1. a-ZrO$_{2}$/largely disordered Ba$_{3}$Ir interface: ML-r²SCAN (remark: a learned potential made the glass) unrelaxed work of separation 3.0 J/m²
2. a-HfSiO$_{4}$/largely disordered LuPt interface: ML-r²SCAN (remark: a learned potential made the glass) unrelaxed work of separation 2.8 J/m²
3. a-HfO$_{2}$/Sb$_{3}$Ru interface, with 2 interfacial O atoms per nm²: ML-r²SCAN (remark: a learned potential made the glass) unrelaxed work of separation 1.1 J/m²
4. a-Al$_{2}$O$_{3}$/LuFe interface: ML-r²SCAN (remark: a learned potential made the glass) unrelaxed work of separation 3.0 J/m²
5. largely disordered LuNi on amorphous ZrO2: ML-r²SCAN (remark: a learned potential made the glass) unrelaxed work of separation 4.7 J/m²
6. a-HfO$_{2}$/crystalline Ru$_{3}$Ti interface: ML-r²SCAN (remark: a learned potential made the glass) unrelaxed work of separation 2.9 J/m²
7. a-HfO$_{2}$/Mg$_{3}$Mo interface: ML-r²SCAN (remark: a learned potential made the glass) unrelaxed work of separation 1.9 J/m²
8. a-Al$_{2}$O$_{3}$/Co$_{3}$Al interface, with 7 interfacial O atoms per nm²: ML-r²SCAN (remark: a learned potential made the glass) unrelaxed work of separation 2.7 J/m²
9. a-Al$_{2}$O$_{3}$/Os$_{3}$Lu interface, with 7 interfacial O atoms per nm²: ML-r²SCAN (remark: a learned potential made the glass) unrelaxed work of separation 2.9 J/m²
10. a-Al$_{2}$O$_{3}$/Ta$_{3}$W interface: ML-r²SCAN (remark: a learned potential made the glass) unrelaxed work of separation 3.1 J/m²
11. largely disordered W3Ru on amorphous ZrO2 with 2 O/nm² between them: ML-r²SCAN (remark: a learned potential made the glass) unrelaxed work of separation 3.3 J/m²
12. a-ZrO$_{2}$/crystalline WZrC$_{2}$ interface, with 7 interfacial O atoms per nm²: ML-r²SCAN (remark: a learned potential made the glass) unrelaxed work of separation 2.8 J/m²
13. a-HfO$_{2}$/crystalline NbTc interface, with 4.5 interfacial O atoms per nm²: ML-r²SCAN (remark: a learned potential made the glass) unrelaxed work of separation 3.1 J/m²
14. a-Al$_{2}$O$_{3}$/crystalline NiRe interface: ML-r²SCAN (remark: a learned potential made the glass) unrelaxed work of separation 1.9 J/m²
15. a-Al$_{2}$O$_{3}$/HfLu interface, with 7 interfacial O atoms per nm²: ML-r²SCAN (remark: a learned potential made the glass) unrelaxed work of separation 3.1 J/m²
16. a-HfO$_{2}$/Nb$_{3}$Zr interface, with 7 interfacial O atoms per nm²: ML-r²SCAN (remark: a learned potential made the glass) unrelaxed work of separation 3.1 J/m²